Calculated results with some random noise added

monoclinic ZrO2, C on O's site next to N on O's site
functional: approximate HSE06
remark: C_O–N_O(+7) may not be converged; C_O(+6) may not be converged; a level of C_O–N_O may be missing
binding energy (positive if they attract) (C_O(+6) + N_O(+1) → C_O–N_O(+7)): 0.35 eV

wurtzite BeO [P63mc], B on Be's site next to B on Be's site
functional: approximate HSE06
pair binding energy (B_Be(-1) + B_Be(0) → B_Be–B_Be(-1)): 2.17 eV

wurtzite AlN, Zr at a site normally held by Al directly beside a single H interstitial
functional: approximate HSE06
remark: at or just beyond a band edge in HSE06
ε(-1/-2) measured down from the conduction band edge: -0.43 eV

AlAs [F-43m], +1 state of Ti(i), zinc-blende, unpaired electrons: 3
functional: approximate r2SCAN
migration barrier (in all three dimensions): 1.76 eV

α-quartz SiO2 [P3221], single B atom replacing Si adjacent to an interstitial Cu atom
functional: approximate HSE06
remark: the host may rearrange around B_Si–Cu_i(-2); the host may rearrange around Cu_i(-1)
binding energy when E_F lies at the conduction band's bottom: -0.11 eV

wurtzite GaN, S on N's site next to a vacancy of N
functional: approximate HSE06
binding energy (Fermi level at the conduction band's bottom): 1 eV

α-Al2O3 [R-3c], first-neighbour pair formed by Ga occupying one Al site and an extra Cu atom between lattice sites
functional: approximate HSE06
binding energy for E_F pinned at the valence band's top: 0.13 eV

monoclinic HfO2 [P21/c], Sc on Hf's site next to Ta on Hf's site
functional: approximate HSE06
energy of the -1/-2 transition below the conduction band bottom: 0.19 eV

diamond, Si substituting for C and S substituting for C side by side
functional: approximate HSE06
transition level above valence band (+1/0): 3.51 eV

c-Si, nearest-neighbor pair of a S_Si substitution and sulfur substituting for silicon
functional: approximate HSE06
binding energy for S_Si(+1) + S_Si(+1) → S_Si–S_Si(+2): 2.2 eV

fluorite CaF2, La_Ca substitutional defect immediately neighbouring O substituting for F
functional: approximate HSE06
depth of the +1/0 level below the CBM: 6.49 eV

Mo [Im-3m], Ga hopping via vacancies, bcc, on Mo's site, paired with a vacancy of Mo
functional: approximate r2SCAN
migration barrier (in all three dimensions): 1.76 eV

zinc-blende InP, indium vacancy beside silicon substituting for indium
functional: approximate HSE06
remark: Si_In–v_In can rearrange into a lower defect; v_In(0) can rearrange into a lower defect; the host may rearrange around v_In(0); v_In can rearrange into a lower defect
binding energy with pair and constituents neutral: 0.67 eV

rhombohedral LaAlO3 [R-3c], H interstitial as a nearest neighbour of Mg occupying one Al site
functional: approximate HSE06
transition level below conduction band (+1/0): 5.3 eV

β-Ga2O3, complex of carbon at an oxygen site and hafnium on the gallium site
functional: approximate HSE06
remark: the host may rearrange around C_O–Hf_Ga(+2)
distance of the +2/+1 level below the conduction band: 2.06 eV

TiO2 [P42/mnm], In migration by the vacancy mechanism, rutile, on Ti's site, paired with a vacancy of Ti, charge -5
functional: approximate r2SCAN
remark: The guest and the vacancy have formal charges of one sign, so they may repel, and be kept together only by the definition
activation energy for migration (in all three dimensions): 1.85 eV

4H-SiC, Al on Si's site next to P on C's site
functional: approximate HSE06
binding energy (positive if they attract) (Fermi level at the conduction band's bottom): 0.55 eV

Ru [P63/mmc], Ni hopping via vacancies, hcp, on Ru's site, paired with a vacancy of Ru
functional: approximate r2SCAN
migration enthalpy (in all three dimensions): 1.81 eV

germanium, nearest-neighbour configuration of interstitial H and Bi on the Ge sublattice
functional: approximate HSE06
binding energy (positive if they attract) (between neutral defects): 1.87 eV

bulk 2H-WSe2, nearest-neighbour configuration of O at a site normally held by Se and Mo substituting for W
functional: approximate HSE06
binding energy of the 0 complex: -0.28 eV

W, Pd on the W site paired with a W vacancy, bcc
functional: approximate r2SCAN
migration barrier (in all three dimensions): 2.14 eV

Hf0.5Zr0.5O2 in hafnia's polar orthorhombic form, with Hf and Zr in alternate (001) planes, complex of substitutional lanthanum on the zirconium sublattice and nitrogen on the oxygen site
functional: approximate HSE06
binding energy (positive if they attract) (Fermi level at the conduction band's bottom): -0.37 eV

β-Si3N4 [P63/m], complex of a Hf_Si substitution and O substituting for N
functional: approximate HSE06
binding energy (positive if they attract) (Fermi level at the valence band's top): 0.77 eV

InGaZnO4 [P2/m], first-neighbour pair formed by the V_Ga defect and the O monovacancy, an ordered alloy
functional: approximate HSE06
remark: v_Ga can rearrange into a lower defect
complex binding energy for total charge -1: 2.89 eV

orthorhombic Si2N2O, O on N's site next to O on N's site
functional: approximate HSE06
association energy for O_N(+1) + O_N(+1) → O_N–O_N(+2): -1.07 eV

bulk hexagonal BN, C_N-V_N complex
functional: approximate HSE06
remark: C_N–v_N(0) has rearranged away from the named sites; C_N–v_N(-1) has rearranged away from the named sites
(0/-1) level measured from the valence band maximum: 4.59 eV

zinc-blende ZnS, Zn vacancy
functional: approximate HSE06
energy of the 0/-2 transition above the valence band top: 0.75 eV

hexagonal La2O3, nearest-neighbor pair of substitutional Sr on the La sublattice and N at an O site
functional: approximate HSE06
remark: the host may rearrange around N_O–Sr_La(+1); the host may rearrange around N_O(+2)
reaction energy gain for N_O(+2) + Sr_La(-1) → N_O–Sr_La(+1): 0.51 eV

molybdenite (MoS2) [P63/mmc], Cl on S's site next to Re on Mo's site
functional: approximate HSE06
remark: the donor level of Re_Mo is probably too deep
binding energy for all-neutral constituents: 0.59 eV

fcc Pt, Ni_Pt–V_Pt complex
functional: approximate r2SCAN
long-range migration barrier (in all three dimensions): 1.72 eV

ZnTe [F-43m], vacancy-mediated Ti diffusion, zinc-blende, on Zn's site, paired with a vacancy of Zn, charge 0
functional: approximate r2SCAN
diffusion barrier (in all three dimensions): 1.79 eV

ZrSiO4, mobile interstitial W carrying total charge +2, zircon-type, unpaired electrons: 2
functional: approximate r2SCAN
remark: If the spin changes on the way, to 0 unpaired electrons, the barrier in r2SCAN could be as low as 0.99 eV; If the spin changes on the way, to 0 unpaired electrons, the barrier in HSE06 could be as low as 1.05 eV
migration enthalpy (along [0 0 1]): 1.68 eV